{"compound": "a-SnSbTeSe (atomic ratio Sn:Sb:Te:Se = 12:19:38:31)", "method": "ML-r2SCAN+rVV10", "remark": "a learned potential made the glass", "density [g/cm³]": 5.59}